A fitted model's guesses.

[ML-DFT-HSE06] sodium tungsten sulfide Na4WS5 in P21/m, monoclinic: predicted bandgap energy = 1.54 eV
[ML-DFT-HSE06] CsLiIn2S2Br4 in P1, triclinic: predicted bandgap energy = 3.55 eV
[ML-DFT-HSE06] spinel Er2MgSe4 (remark: 4f levels left out): predicted bandgap energy = 2.20 eV
[ML-DFT-HSE06] Sr7La2FeMoO15 in P-3m1, trigonal: predicted bandgap energy = 1.54 eV